Estimates for ideal, clean interfaces

Cmcm SrSn(010) on Pn-3m Cu2O(111) by surrogate r2SCAN+rVV10 (remark: this method failed a lab check: work of separation) => work of separation W$_{sep}$ 1.5 J/m2
film of P6$_3$/mmc Zr$_2$InN (0001) on P$\bar{3}$m1 Pd$_3$P$_2$S$_8$ (0001) by surrogate r2SCAN+rVV10 (remark: this method failed a lab check: work of separation) => work of separation W$_{sep}$ 3.3 J/m2
film of P$\bar{6}$m2 WC (10$\bar{1}$0) on Pm$\bar{3}$m PrCd (111) by surrogate r2SCAN+rVV10 => work of separation W$_{sep}$ 3.1 J/m2
film of P4/mmm NbIr (110) on P6$_3$/mmc Ho (10$\bar{1}$0) by surrogate r2SCAN+rVV10 => work of separation W$_{sep}$ 3.8 J/m2
film of Im$\bar{3}$m K (111) on P6$_3$/mmc Ru (0001) by surrogate r2SCAN+rVV10 => work of separation W$_{sep}$ 1.3 J/m2
film of P6$_3$/mmc Ti (0001) on P6$_3$mc ZnS (0001)A [4H polytype] by surrogate r2SCAN+rVV10 (remark: this method failed a lab check: work of separation) => work of separation W$_{sep}$ 2.5 J/m2
film of Fd$\bar{3}$m YPt$_2$ (100) on Fm$\bar{3}$m Rb$_2$Se (110) by surrogate r2SCAN+rVV10 (remark: this method failed a lab check: work of separation) => work of separation W$_{sep}$ 1.2 J/m2
film of Pm$\bar{3}$n Nb$_3$Au (100) on I4/mmm In (101) by surrogate r2SCAN+rVV10 => work of separation W$_{sep}$ 2.8 J/m2
film of P4/mbm V$_3$B$_2$ (201) on Fd$\bar{3}$m MgAl$_2$O$_4$ (110) by surrogate r2SCAN+rVV10 (remark: this method failed a lab check: work of separation) => work of separation W$_{sep}$ 2.3 J/m2
I41/amd Sn(110) on Fm-3m LuN(100) by surrogate r2SCAN+rVV10 (remark: this method failed a lab check: work of separation) => work of separation W$_{sep}$ 0.9 J/m2
I4/mmm TiH2(112) on P-4m2 Si3Ge(112) [diamond structure (110)] by surrogate r2SCAN+rVV10 (remark: this method failed a lab check: work of separation) => work of separation W$_{sep}$ 2 J/m2
film of P6/mmm BaAg$_5$ (10$\bar{1}$0) on Im$\bar{3}$m Fe (110) by surrogate r2SCAN+rVV10 => work of separation W$_{sep}$ 2.4 J/m2
film of Fm$\bar{3}$m Al (110) on Pm$\bar{3}$n V$_3$Si (100) by surrogate r2SCAN+rVV10 => work of separation W$_{sep}$ 3.7 J/m2
film of Pbam Y$_4$C$_5$ (010) on P$\bar{4}$m2 CdZnTe$_2$ (100) [zincblende (110)] by surrogate r2SCAN+rVV10 (remark: this method failed a lab check: work of separation) => work of separation W$_{sep}$ 1.4 J/m2
film of F$\bar{4}$3m CdSe (110) on F$\bar{4}$3m CuCl (110) by surrogate r2SCAN+rVV10 => work of separation W$_{sep}$ 0.3 J/m2
film of Fm$\bar{3}$m Co (110) on Pm$\bar{3}$m CsBr (110) by surrogate r2SCAN+rVV10 (remark: this method failed a lab check: work of separation) => work of separation W$_{sep}$ 0.5 J/m2